At the ML-DFT-r2SCAN level, ZrHfCuS4 (Imma) shows a formation enthalpy of -1.5 eV/atom.
At the ML-r2SCAN+U+rVV10 level, RbGeVCl6 (P312) shows a CBM effective mass of 6 mₑ.
According to ML-DFT-HSE06, Mo10CS22 (Cm) has an estimated E_gap of 1.1 eV.
At the ML-DFT-r2SCAN level, Pt28Pd5Bi18Mg4Ca21 (P21/c) shows a formation enthalpy of -0.8 eV/atom.